Estimates, from a fitted model

Columns: ML-estimated melting point [K]; ML-estimated characteristic Debye temperature [K]
Li8P3: 1324 622
ScK3Cl6 (Fm-3m): 977 226
AgInAs2Cl6: 488 155
InSb2S6O: 799 208
Mn0.8Zn0.2O: 1790 484
Bi2FInS4: 1113 222
CuSb2Se3I: 740 166
Cr8Zr: 1911 494